Estimates, from a fitted model

# ML-estimated thermal conductivity [W/(m K)]; ML-estimated Debye temperature [K]
LaHO2 = 4.01, 340
Pr2Si4.2Al0.5O1.8N3.5 = 4.27, 500
EuI3 (europium iodide) = 0.95, 120
Eu21Mg4Bi18 intermetallic = 1.27, 160
Cl3NaTl2 = 0.411, 150
CoBiSe (cobalt bismuth selenide) = 2.74, 270
Sc2GeSe (P6_3/mmc) = 12.9, 380
Ag3SiP6.94Sn0.06 = 1.46, 320
IF = 1.21, 140
Hf3Se10Ir2 = 5.2, 190
Ca2Ho2Ti3O11 (calcium holmium titanium oxide) = 1.66, 540
Bi1.99Co0.01O3 = 1.25, 230
SrNi(IrO3)2 = 3.75, 350
Al2SnTe (aluminum tin telluride) = 10.0, 270
Li2YGaF8 (lithium yttrium gallium fluoride) = 3.01, 420
Al3W intermetallic = 7.3, 510
Cu0.55Ag0.4In0.9Sb0.1Te2 = 1.26, 180
SrLa2O4 (strontium lanthanum oxide) = 1.91, 360
RbCu2Br3 (rubidium copper bromide) = 0.378, 140
WFeIn6YO15 = 2.55, 420
LiY0.1Lu0.9F4 = 4.04, 360
Mn3Sn2Te6 (manganese tin telluride) = 1.17, 150
I12Sb4S13 = 0.78, 130
Hf3Te4Cl = 1.47, 190